In place of calculations or measurements, all entries below give a machine-learned model's estimate of what the named method would yield. Some random noise has been added.

According to ML-predicted r2SCAN, the bulk-to-interface transfer energy (dopant energy at the best interface site minus that in the semiconductor) for S on a host lattice site at the junction of WB (relaxed from COD 9008954) and Si(110) (remark: an idealized interface) equals -2.7 eV.
The ML-predicted HSE06 value of the defect-pair binding energy (all species neutral, positive for attraction) for the nearest-neighbour configuration of the S monovacancy and As substituting for Mo in 1L-MoS₂ is 2.7 eV.
In ML-predicted r²SCAN+rVV10, the work of separation (relaxed, with the impurity staying on whichever surface gives the lower energy) associated with the In(101)/Sr-terminated SrVO₃(001) interface after the addition of 11.0 C atoms per square nanometre (remark: this method has passed no lab check, and failed one on pairs that react) is 0.6 J m-2.
[ML-predicted HSE06] The binding energy Eb (positive = bound) for neutral defects for Ag_i–Hf_i in zinc-blende SiGe (F-43m, #216, chemically ordered alloy) is 0.7 eV.
The ML-predicted HSE06 data give the binding energy Eb (neutral defects, positive = bound) for a defect pair of Au at the Ge position and Pt at the Ge position in zinc-blende GeSi (F-43m, atomically ordered alloy) as 0.45 eV.
